Properties predicted by machine learning for possibly hypothetical materials (not calculations):

With ML-r2SCAN+rVV10 with HSE06 band edges, we obtain for MoSi2N4 monolayer on a TiC(100) electrode (remark: this method failed a lab check) a ΦBn of 0.77 eV.
With ML-r2SCAN+rVV10, we obtain for Pnna GeAsSe(001) on I-42m Cu2CdSnS4(001) (remark: this method failed a lab check) a separation work of 0.40 J m-2.
Calculations on S vacancy in Bi8Se3S9 (P-1) (in the growth that favours it most) with ML-r2SCAN+rVV10 with HSE06 band edges (remark: further charges may be stable) yield a formation energy with the Fermi level at midgap of 0.01 eV.
With ML-r2SCAN+rVV10 with HSE06 band edges, we obtain for the trigonal La2O3(0001)/orthorhombic ScAlN2(100) [wurtzite (11-20)] heterointerface a hole barrier from La2O3 into ScAlN2 of -1.60 eV.
With ML-r2SCAN+rVV10, we obtain for amorphous Pb5Sn10Te76Se9 (remark: a learned potential made the glass) a mass density ρm of 5.88 g/cm3.
Calculations on tetragonal YSi2(103) on top of cubic BeSe(110) with ML-r2SCAN+rVV10 with HSE06 band edges (remark: this method failed a lab check) yield a ΦBn of 1.61 eV.
Calculations on BiOCl monolayer on a ZrSiSe electrode with ML-r2SCAN+rVV10 with HSE06 band edges (remark: this method failed a lab check) yield a ΦBn of 0.22 eV.
With an ML model of the study of adsorption in HSE06 (starting from r2SCAN's structures), we obtain for the (2 1 1) face of PdIr3 (Pm-3m) a F adsorption energy (HSE06) of 0.18 eV.
With ML-r2SCAN+D4, we obtain for the (010) surface of RbKSiO3 (C2/m) an ionization energy of 3.74 eV.
Calculations on the (310) surface of Ca3InN (Pm-3m) with ML-r2SCAN yield a surface formation energy of 0.83 J m-2.
With ML-r2SCAN, we obtain for Mn2Ge3Si (Fmmm) a room-temperature resistivity of 52 micro-ohm cm.
With ML-r2SCAN, we obtain for Ca(OH)2 (C2/c) a hole effective mass of 2.62 m₀.
Calculations on the rhombohedral InSe(0001)/trigonal SiO2(10-10) heterointerface with ML-r2SCAN+rVV10 with HSE06 band edges yield a hole barrier from InSe into SiO2 of 3.61 eV.
With ML-r2SCAN, we obtain for Hf2Ga2N (P6_3/mmc) a shear modulus of elasticity of 80 GPa.
Calculations on amorphous 42.1La2O3-33.3Al2O3-24.6BaO (mol%) with ML-r2SCAN+rVV10 (remark: a learned potential made the glass) yield a mass density ρm of 5.15 g/cm3.
With ML-r2SCAN+rVV10, we obtain for LaHo3S6 (P2_1/m) a formation energy per atom of -2.49 eV atom⁻¹.
Calculations on Zr3CuB8 (P6/mmm) with ML-r2SCAN, quasi-harmonic to first order yield an αV/3 at 300 K (r2SCAN) of 6.6 ×10⁻⁶ K⁻¹.
With ML-r2SCAN, we obtain for the (0 0 1) face of Pr12N7I2 (C2/m) an Ead of F using r²SCAN of -3.24 eV.
Calculations on the (0 1 0) face of Zn2Ti2SnO7 (Cmcm) (from the bulk band edges) with ML-HSE06 yield an ionization energy of 6.37 eV.
Calculations on Co10SnB3 (Fm-3m) with ML-r2SCAN yield a formation energy per atom of -0.05 eV atom⁻¹.
Calculations on V on Hf's site in Hf3N4 (I-43d) with ML-HSE06 (remark: further charges may be stable) yield a (0/-1) charge transition level above the VBM of 0.84 eV.
With ML-r2SCAN+rVV10, we obtain for cubic LaH2(111) on hexagonal BN(0001) (remark: this method failed a lab check) a separation work of 0.34 J m-2.
Calculations on a neutral Vac_Ac center in AcInO3 (R3c) (Ac-rich) with ML-r2SCAN yield an energy of formation of 13.20 eV.
With ML-r2SCAN, we obtain for amorphous 93SiO2-7In2O3 (mol%) (remark: a learned potential made the glass) a static relative permittivity εr of 4.77.